Rough figures, taken from calculations and perturbed at random.

For the ΦBn shift of In for Si in plane 3 (site 2, with 4 Si as neighbours) at a contact of amorphous Ti0.50Si0.50 on Si, sample 1, approximate r²SCAN (VASP, relaxed, k points: 4, spin orbit: False) yields 0.3 eV.
In the case of Ti-vacancy-assisted migration of Ti-site Ta in anatase TiO2 (I4_1/amd, No. 141, q=-3) (remark: The r2SCAN search in 96 sites also met a path whose top is at only about 2.3 eV), the upper bound on the 3D migration barrier from approximate DFT (r2SCAN) is about 2.80 eV.
In approximate r²SCAN+rVV10 with HSE06 band edges, the VBM of K2PtS2 relative to WS2 associated with the orthorhombic K2PtS2(011)/hexagonal WS2(0001) heterointerface is 0.56 eV.
For reference, the approximate HSE06+SOC VBM of Al0.25Ga0.75Sb relative to AlSb for the AlGaSb (Al fraction 0.25)–AlSb heterointerface on a (110) Al0.3125Ga0.6875Sb substrate is 0.47 eV.
Here the energy at the Si site in bulk Si0.5Ge0.5 relative to the main interface site for a substitutional As impurity (Ge or Si site) at the Si0.5Ge0.5-on-Si(111) interface (incorporated dose: 1.95x10^14 at/cm2) (remark: the alloy is an ordered stand-in) is given by approximate DFT (r2SCAN) as about 0.18 eV.
